Estimated by a model fitted to DFT

[estimated HSE06] monoclinic HfO2 [P21/c], first-neighbour pair formed by a single Ba atom replacing Hf and the As_Hf substitutional defect: pair binding energy at total charge -1 = 1.37 eV
[ML-HSE06] diamond cubic Si [Fd-3m], interstitial Cr and As substituting for Si side by side: binding energy with the Fermi level at the valence band's top = -0.41 eV
[surrogate HSE06] monoclinic Ga2O3, complex of Ca at a Ga site and Si substituting for Ga: binding energy in the neutral charge state = 3.98 eV